All results below come from a machine-learned surrogate that estimates what the named method would give; none is a calculation or measurement. Some random noise has been added.

In the case of interstitial Ru held at a vacancy whose nearest neighbours include two Al in germanium, the trapping energy (energy released when the neutral cluster binds one more neutral interstitial) from surrogate HSE06 is about 3.0 eV.
We consider one Cl atom in an interstitial position at the buried interface of LaSn3-covered Si(001) (remark: an idealized interface), for which the surrogate r2SCAN segregation energy per atom (most stable interface position minus a position inside the semiconductor) is -5.1 eV.
Note on the nearest-neighbour configuration of a single Nb interstitial and an interstitial Cl atom in C: pair binding energy (energy of the isolated neutral defects minus that of the neutral pair) with surrogate HSE06 is 5.68 eV.
Turning to a single F atom replacing Ge immediately neighbouring Au occupying one Ge site in SiGe (F-43m), the surrogate HSE06 complex binding energy (sum of the two neutral formation energies minus that of the neutral pair) amounts to 1.2 eV.
The surrogate r2SCAN+rVV10 prediction for the relaxed interfacial work of separation of Pt(001) on ZnO(10-10) (wurtzite structure) with C at 8.4 atoms per nm² trapped beneath the film (remark: this method failed a lab check: a work of adhesion's change between two substrates) is about 1.31 J/m².
The short answer is that the surrogate r2SCAN minimum segregation energy (interface minus semiconductor interior, at the most favourable site) for interstitial B placed at the LaGe-on-Si(001) interface (remark: an idealized interface) is -3.3 eV.
Applied to Si substituting for N directly beside Cl on the N sublattice in bulk hexagonal BN, surrogate HSE06 gives the neutral complex binding energy as 5.1 eV.
Evaluating the interfacial segregation energy for one Cr atom in an interstitial position at the interface of Si(001) with an overlayer of amorphous Ta0.7Ga0.3O2.2 (remark: an idealized interface; a learned potential made the glass) with surrogate r2SCAN gives about -0.5 eV.
In this work, the relaxed work of adhesion for Rh(001) in contact with PtCoO2(01-12) (delafossite structure) across an interface containing a sheet density of 1.0e15 B atoms per cm² (remark: this method has passed no lab check, and failed one on pairs that react) at the surrogate r2SCAN+rVV10 level is 2.96 J/m2.
The surrogate r2SCAN number for the dopant segregation energy (positive if the dopant prefers the semiconductor interior to every interface site) of one Pt atom in an interstitial position at the plane of contact between Er5Si3 and SiGe(001) (remark: an idealized interface) is about -3.3 eV.
The surrogate r2SCAN+rVV10 result for the interfacial work of separation (both surfaces relaxed, impurity retained by the one that binds it more strongly) of Sn(100)/TaC(001) (rock salt structure) with Si at a dose of 1.2e15 cm^-2 between film and substrate (remark: this method has passed no lab check, and failed one on pairs that react) is 1.1 J/m2.
Note that the surrogate HSE06 binding energy (cost of moving the two defects far apart, all species neutral) for Mo on a host lattice site as a nearest neighbour of a single N interstitial in Ge is 2.6 eV.
The pairwise binding energy that surrogate HSE06 assigns to an empty Ge lattice site with Ru on the Ge sublattice as its nearest neighbour in GeO2 (P3121) (remark: all defects neutral) is about 3.7 eV.
What does surrogate r2SCAN+rVV10 give for the work of separation of Pt(111) on WO3(001) (monoclinic tungsten trioxide structure) with a sheet density of 1.2e15 S atoms per cm² where the two meet (remark: this method failed a lab check: a work of adhesion's change between two substrates)? 0.50 J/m².
The entry for an empty Ge lattice site paired with Sb occupying one Si site at nearest-neighbour distance in SiGe, ordered as zinc blende (the real alloy is random) records the surrogate HSE06 defect-pair binding energy (all species neutral, positive for attraction) as 1.68 eV.
The surrogate HSE06 value of the interstitial trapping energy for a cluster of four Sn substituted next to a vacancy in silicon after capturing interstitial Al (remark: all defects neutral) is 2.57 eV.
Density functional theory with surrogate HSE06 puts the neutral-pair binding energy (positive when the pair is more stable than its separate neutral parts) for SiGe, ordered as zinc blende (the real alloy is random) containing the O-on-Si substitution and an extra Al atom between lattice sites as nearest neighbours at 4.0 eV.
